# Approximate values from a learned model for real and hypothetical materials (not calculations)

## Ga₂SrTe₇Y₂ (space group #2)
ML-r2SCAN meta-GGA results
enthalpy of formation: -1.19 eV atom⁻¹

## a-HfSiO₄ with a BeSr overlayer
ML-r2SCAN meta-GGA results
remark: a learned potential made the glass; this method failed a lab check
eWF: 3.64 eV

## amorphous Hf0.5Mg0.5O1.09N0.27 on monolayer WSe2
ML-r2SCAN with hybrid band edges results
remark: a learned potential made the glass; this method failed a lab check
conduction band offset (insulator relative to the semiconductor): 2.14 eV

## AgLa₂O₆P(110) surface (space group #33)
ML-r2SCAN+rVV10 results
E_vac − E_VBM: 4.94 eV

## CsSr2UO6 (space group P21/c)
ML-r2SCAN meta-GGA results
hole effective mass m_p*: 3.8 m0

## Y7Ta2Pd2Pt6Rh2 (space group Imm2)
ML-r2SCAN meta-GGA results
plasma frequency ω_p: 2.65 eV

## glassy GeSiSe (atomic ratio Ge:Si:Se = 21:4:75)
ML-r2SCAN+D3 results
remark: a learned potential made the glass
predicted bandgap without tail states: 1.80 eV

## In0.125Al0.875As0.3125P0.6875/Al0.5Ga0.5As on GaAs(001)
ML-HSE06 with spin–orbit coupling results
remark: this method failed a lab check
ΔE_v (first layer relative to the second layer): -0.46 eV

## Bi₆F₄₉Pt₃Sr₈ (space group #4)
ML-r2SCAN+rVV10 results
shear modulus: 22.8 GPa

## Cd₂HgNiSe₄ (space group #215)
ML-r2SCAN+rVV10 results
m_e*: 0.193 m0

## Hf₂Re₆Y (space group #141)
ML-r2SCAN meta-GGA results
enthalpy of formation: -0.31 eV atom⁻¹

## Ba₂O₇Tb₂ (space group #69)
ML-r2SCAN meta-GGA results
static k value: 19.0

## ErNi₂P₄ (space group #70)
ML-HSE06 hybrid DFT results
remark: 4f levels left out
predicted energy band gap: 0.00 eV

## monoclinic ZrMo₂O₈ (001) deposited on cubic AlP (110)
ML-r2SCAN+rVV10 with HSE06 band edges results
ΔE_v (film relative to the substrate): -2.99 eV

## Se₂Sr (space group #166), temperature: 300
ML-r2SCAN+rVV10 results
isotopically pure average lattice thermal conductivity at 300 K (r2SCAN, BTE): 3.06 W m-1 K-1

## B₁₅C₂₄N₁₃ (space group #174)
ML-HSE06 hybrid DFT results
predicted energy band gap: 0.85 eV

## glassy Ba–Ga–Nb–Pb–O (18.3 at.% Ba, 10.8 at.% Ga, 7.5 at.% Nb, 5 at.% Pb and 58.3 at.% O)
ML-r2SCAN+rVV10 results
remark: a learned potential made the glass
mass density: 5.56 g/cc

## BiLiMgO₄ (space group #74), lithium interstitial (Liᵢ), in the growth regime where the defect forms most readily
ML-r2SCAN with HSE06 band edges results
remark: further charges may be stable
defect formation energy with E_F halfway between the VBM and CBM: -0.11 eV

## Br₂SiY₂ (space group #164)
ML-r2SCAN and r2SCAN+rVV10 results
static k value: 22.2

## glassy Hf–Si–La–O (22.9 at.% Hf, 9.1 at.% Si, 1.7 at.% La and 66.4 at.% O)
ML-r2SCAN+rVV10 results
remark: a learned potential made the glass
formation energy per atom: -3.51 eV atom⁻¹

## AgZnYSe3 (space group Cm)
ML-HSEsol results
static k value: 11.7

## C₄CaMg₄Y₂ (space group #71)
ML-r2SCAN meta-GGA results
enthalpy of formation: -0.12 eV atom⁻¹

## cubic Cs₂ZrCl₆ (100) deposited on tetragonal Ca₄Sb₂O (001)
ML-r2SCAN+rVV10 with HSE06 band edges results
ΔE_v (film relative to the substrate): -4.13 eV

## Y2HfO5 (space group P1)
ML-r2SCAN meta-GGA results
predicted energy band gap: 4.39 eV